Hf0.37Si0.35Sr0.19Ti0.09O1.81 glass by an ML model of a learned potential -> density 4.44 g/cm³
Ta0.6Mg0.26La0.14O1.97 glass by an ML model of a learned potential -> density 6.09 g/cm³
amorphous Ge66Mg34 oxynitride with 40% N by an ML model of a learned potential -> density 3.71 g/cm³
Bi0.14Ge0.14Te0.72 glass by an ML model of a learned potential -> density 5.65 g/cm³
amorphous As61Ta39 oxynitride with 18% N by an ML model of a learned potential -> density 5.30 g/cm³
amorphous Si64Al19Y17 oxide by an ML model of a learned potential -> density 2.79 g/cm³
amorphous Si32Y26La26Al16 oxide by an ML model of a learned potential -> density 4.41 g/cm³
As0.46Sb0.14Se0.4 glass by an ML model of a learned potential -> density 4.64 g/cm³
Si0.53Se0.47 glass by an ML model of a learned potential -> density 3.20 g/cm³
amorphous Al70Sr21Si9 oxide by an ML model of a learned potential -> density 3.20 g/cm³
amorphous Si73La15Al12 oxynitride with 11% N by an ML model of a learned potential -> density 3.06 g/cm³
amorphous Ga6Si3Se60Te31 by an ML model of a learned potential -> density 4.71 g/cm³
amorphous Si15Ge12Sb7Te27S39 by an ML model of a learned potential -> density 3.48 g/cm³
Ge0.66Sb0.12Se0.22 glass by an ML model of a learned potential -> density 4.96 g/cm³
Y0.4Al0.4Si0.2O1.6 glass by an ML model of a learned potential -> density 3.81 g/cm³
Ge0.22As0.12Se0.66 glass by an ML model of a learned potential -> density 3.98 g/cm³
amorphous Si43Ta26Al26Sr5 oxide by an ML model of a learned potential -> density 3.81 g/cm³
Ga0.13As0.28Se0.59 glass by an ML model of a learned potential -> density 4.41 g/cm³
amorphous La52Si48 oxynitride with 20% N by an ML model of a learned potential -> density 4.86 g/cm³
Ge0.34Si0.11S0.55 glass by an ML model of a learned potential -> density 2.89 g/cm³
Si0.46Al0.45La0.09O1.73 glass by an ML model of a learned potential -> density 2.89 g/cm³
amorphous Y50Si40Ti10 oxynitride with 14% N by an ML model of a learned potential -> density 4.10 g/cm³
Ga0.19Te0.81 glass by an ML model of a learned potential -> density 5.50 g/cm³
Ga0.08Ge0.22S0.7 glass by an ML model of a learned potential -> density 2.51 g/cm³
Al0.29Te0.36S0.35 glass by an ML model of a learned potential -> density 3.90 g/cm³
amorphous Mg55Sb21Y14Sc10 oxide by an ML model of a learned potential -> density 4.01 g/cm³
amorphous Ga11As10Te57Se22 by an ML model of a learned potential -> density 5.27 g/cm³
amorphous As86Sc14 oxide by an ML model of a learned potential -> density 3.53 g/cm³
Si0.34Sb0.04Se0.34S0.28 glass by an ML model of a learned potential -> density 2.56 g/cm³
Ge0.16As0.19Sb0.37Se0.28 glass by an ML model of a learned potential -> density 5.28 g/cm³
Si0.5Ti0.29Sc0.21O1.9 glass by an ML model of a learned potential -> density 2.94 g/cm³
silicon strontium oxynitride glass (Sr/(Si+Sr) = 0.32, N/(N+O) = 0.09) by an ML model of a learned potential -> density 3.12 g/cm³